Machine-learning estimates, not calculations

Task: estimate the surrogate HSE06 result for the Nb_{Ga}–Be_{Ga} center in wurtzite GaN (remark: shallow levels aren't counted).
Answer: transition level above valence band (+1/0) 2.56 eV